Values estimated by a neural network for real and hypothetical materials (not simulated directly):

With ML-r²SCAN+rVV10, we obtain for amorphous Te0.76Ge0.15Si0.09 (remark: a learned potential made the glass) a formation energy of 0.06 eV/atom. Calculations on amorphous Si52Mg41La7 oxynitride with 50% N with ML-r²SCAN+rVV10 (remark: a learned potential made the glass) yield a Young's modulus of 144 GPa. With ML-r2SCAN, we obtain for Sc3As4 [P4/mnc] (remark: without LO-TO splitting) a highest zone-center phonon frequency of 275 cm-1. Calculations on ThFe3Cu8Pt3 [Imm2] with ML-r2SCAN yield an estimated band gap of 0.00 eV. With ML-r2SCAN, we obtain for Sn2TcO6 [Pbcn] a static dielectric constant of 14.2. With ML-r2SCAN, we obtain for a (103) slab of CuAl7 [Pmn21] a work function of 4.16 eV. With ML-r²SCAN+rVV10, we obtain for amorphous As29Ge17Sb22Te32 (remark: a learned potential made the glass) a Young's modulus of 27.3 GPa. With ML-PBEsol, we obtain for Ni4Cu3 [I4/mmm] a phonon-limited resistivity at 300 K of 2.97 μΩ cm. Calculations on a (111) slab of Cu5Ag5N3Se3 [C2/c] with ML-r²SCAN+rVV10 yield a surface energy of 0.69 J/m2. Calculations on amorphous Al0.39Y0.31Hf0.3O1.65 with ML-r²SCAN+rVV10 (remark: a learned potential made the glass) yield a density of 5.99 g/cm³. Calculations on CsAgMoCl6 [P312] with ML-r²SCAN+U+rVV10 yield a mean electron effective mass of 5.2 m_e. With ML-r2SCAN, we obtain for a (10-11) slab of Tm8C3P4 [R-3m] a surface energy of 1.22 J/m2. Calculations on amorphous Lu89Hf11 oxide with ML-r2SCAN (remark: a learned potential made the glass) yield a static dielectric constant of 15.7. With ML-r²SCAN+rVV10 with HSE06 band edges, we obtain for 1L gallium selenide contacted by Ta2Se (remark: this method failed a lab check) an electron barrier of 0.50 eV. Calculations on a dilute Al dopant in Ti [P63/mmc] with ML-r2SCAN yield a heat of solution from its element of -1.01 eV. With ML-r2SCAN, we obtain for Mg2SiGe3O9 [R3] an estimated band gap of 3.84 eV. Calculations on amorphous As22Si18Ge6Se54 with ML-HSE06 (remark: a learned potential made the glass) yield an estimated gap without tail states of 2.40 eV. Calculations on a stack of two BiSbTe3 monolayers with ML-r²SCAN+rVV10 (remark: this method failed a lab check) yield a work of separation of 0.308 J/m². Calculations on LaZn/zinc oxide (0001) with ML-r²SCAN with HSE06 band edges (remark: this method failed a lab check) yield an electron barrier of -0.52 eV. Calculations on CaSi2 on F-terminated diamond(001) with ML-r2SCAN yield an interface energy of -3.72 J/m². Calculations on LiTlAs2 [P212121] with ML-r2SCAN yield a mean lattice thermal conductivity with one isotope of each element at 300 K by the Boltzmann equation in r2SCAN of 0.95 W/(m K). With ML-r²SCAN+rVV10, we obtain for Sr2CaBi2 [P-3m1] (T = 300 K) an isotopically pure lattice thermal conductivity of 1.09 W/(m K). Calculations on Zr2NiPdSn2 [Pm] with ML-r2SCAN yield a hole mass of 0.95 m_e. Calculations on 1L tin diselenide contacted by Td-WTe2 with ML-r²SCAN+rVV10 yield a unrelaxed work of separation of 0.25 J/m².